Estimated by a model fitted to DFT

estimated r²SCAN+rVV10 gives a copper(I) chloride (110) [F-43m]/zinc sulfide (100) [F-43m] junction a work of separation of 0.76 J/m². estimated r²SCAN+rVV10 predicts that Fd-3m LaMg2(110) on P21/m TiS3(001) (remark: this method failed a lab check: work of separation) has a work of separation of 2.17 J/m².